Estimated by a model fitted to DFT

compound, symmetry, system, functional, remark, result
anatase TiO2, I41/amd, nearest-neighbor pair of a Cr_i interstitial and a La_Ti substitution, surrogate HSE06, shallow levels aren't counted, ε(+2/+1) − E_V 2.21 eV
wurtzite ZnO, -, Ni at a site normally held by Zn directly beside Ag substituting for Zn, surrogate HSE06, shallow levels aren't counted, location of ε(0/-1) above the valence band edge 1.23 eV
MgO, Fm-3m, As_Mg-Ge_Mg complex, ML-predicted HSE06, shallow levels aren't counted, transition level above valence band (-1/-2) 6.18 eV
diamond cubic Si, Fd-3m, first-neighbour pair formed by an interstitial Cr atom and one Cr atom in an interstitial position, surrogate HSE06, shallow levels aren't counted, thermodynamic charge transition level (+2/+1) from the valence band 0.51 eV